Machine-learning estimates, not calculations

| compound | symmetry | system | method | remark | result |
|---|---|---|---|---|---|
| theta-Al2O3 | No. 12 | N_i–Cl_O complex | ML-hybrid DFT (HSE06) | shallow levels aren't counted | transition level above valence band (+1/0) 2.04 eV |
| monoclinic HfO2 | No. 14 | Ta_Hf–P_O complex | surrogate hybrid DFT (HSE06) | shallow levels aren't counted | transition level above valence band (0/-1) 4.82 eV |
| β-Ga2O3 | No. 12 | S_O–As_Ga complex | estimated hybrid DFT (HSE06) | shallow levels aren't counted | transition level above valence band (+4/+2) 0.93 eV |